Estimates, from a fitted model

ML-estimated lattice component of the thermal conductivity [W/(m K)]
Nb0.85Co0.95Fe0.05Sb 3.74
NdMg4.8Al7.2 2.99
Pt7C3 (Pbca, no. 61) 5.1
ZnGeSb2 7.3